Surrogate-model predictions

When a film of V(110) (Im-3m) on CdS(11-20) (P6_3mc) is calculated with ML-r2SCAN+rVV10 (remark: this method failed a lab check: work of separation), the work of interfacial separation is 2.56 J m⁻².
We ran ML-r2SCAN+rVV10 on a film of CoAl(100) (Pm-3m) on GaSb(110) (F-43m) (remark: this method failed a lab check: work of separation) and found that its work of interfacial separation is 3.28 J m⁻².
When a film of BaTe2(112) (I4/mcm) on K2PdCl4(201) (P4/mmm) is calculated with ML-r2SCAN+rVV10, the work of interfacial separation is 0.32 J m⁻².
When a film of CdSnAs2(100) (I-42d) on TiCoSb(110) (F-43m) is calculated with ML-r2SCAN+rVV10, the work of interfacial separation is 1.69 J m⁻².